InP0.4375Sb0.5625/In0.375Ga0.625Sb on In0.6875Al0.3125Sb(001) was studied in ML-HSE06 + SOC (remark: this method failed a lab check), where its valence band offset (InP₀.₄₃₇₅Sb₀.₅₆₂₅ relative to In₀.₃₇₅Ga₀.₆₂₅Sb) equals -0.27 eV.
Within ML-HSE06 + SOC, the In₀.₁₈₇₅Al₀.₆₂₅Ga₀.₁₈₇₅N–In₀.₀₆₂₅Al₀.₃₁₂₅Ga₀.₆₂₅N heterointerface, strained to GaN (0001) (remark: this method failed a lab check) is found to have a valence band offset (In₀.₁₈₇₅Al₀.₆₂₅Ga₀.₁₈₇₅N relative to In₀.₀₆₂₅Al₀.₃₁₂₅Ga₀.₆₂₅N) of -0.08 eV.
Within ML-HSE06 + SOC, the In₀.₃₇₅Ga₀.₆₂₅As₀.₄₃₇₅P₀.₅₆₂₅–Ga₀.₉₃₇₅Al₀.₀₆₂₅P heterointerface, strained to GaAs (001) (remark: this method failed a lab check) is found to have a valence band offset (In₀.₃₇₅Ga₀.₆₂₅As₀.₄₃₇₅P₀.₅₆₂₅ relative to Al₀.₀₆₂₅Ga₀.₉₃₇₅P) of 0.13 eV.
Within ML-HSE06 + SOC, the AlAs₀.₂₅P₀.₄₃₇₅Sb₀.₃₁₂₅–Ge₀.₇₁₈₇₅Si₀.₂₈₁₂₅ heterointerface, strained to Si (001) (remark: this method failed a lab check) is found to have a valence band offset (AlAs₀.₂₅P₀.₄₃₇₅Sb₀.₃₁₂₅ relative to Si₀.₂₈₁₂₅Ge₀.₇₁₈₇₅) of -0.47 eV.
In0.75Al0.25As0.9375P0.0625/InAs0.8125Sb0.1875 on GaSb(001) was studied in ML-HSE06 + SOC (remark: this method failed a lab check), where its valence band offset (In₀.₇₅Al₀.₂₅As₀.₉₃₇₅P₀.₀₆₂₅ relative to InAs₀.₈₁₂₅Sb₀.₁₈₇₅) equals -0.26 eV.
Within ML-HSE06 + SOC, the Mg₀.₈₁₂₅Zn₀.₁₈₇₅Se–Al₀.₄₃₇₅In₀.₅₆₂₅P heterointerface, strained to InP (110) (remark: this method failed a lab check) is found to have a valence band offset (Zn₀.₁₈₇₅Mg₀.₈₁₂₅Se relative to In₀.₅₆₂₅Al₀.₄₃₇₅P) of -1.17 eV.
Within ML-HSE06 + SOC, the MgTe₀.₅₆₂₅S₀.₄₃₇₅–ZnTe₀.₉₃₇₅Se₀.₀₆₂₅ heterointerface, strained to GaAs₀.₃₅₇Sb₀.₆₄₃ (001) (remark: this method failed a lab check) is found to have a valence band offset (MgS₀.₄₃₇₅Te₀.₅₆₂₅ relative to ZnSe₀.₀₆₂₅Te₀.₉₃₇₅) of -0.86 eV.
Within ML-HSE06 + SOC, the InP₀.₃₇₅As₀.₆₂₅–Al₀.₆₂₅Ga₀.₃₇₅As₀.₃₁₂₅Sb₀.₆₈₇₅ heterointerface, strained to In₀.₀₆₂₅Ga₀.₉₃₇₅As (001) (remark: this method failed a lab check) is found to have a valence band offset (InAs₀.₆₂₅P₀.₃₇₅ relative to Al₀.₆₂₅Ga₀.₃₇₅As₀.₃₁₂₅Sb₀.₆₈₇₅) of -0.46 eV.